Machine-learning estimates for possibly hypothetical materials (not calculations)

Compound, Symmetry, Theory, Hole effective mass [m0]
Cs3GeO3(NH2), P-1, ML-r2SCAN meta-GGA, 14.7
monoclinic LiV2P3O12, -, ML-r2SCAN+U, 14.1